Ba2Zn9CuO12 in I-42m by ML-DFT-r2SCAN => predicted bandgap energy 0.70 eV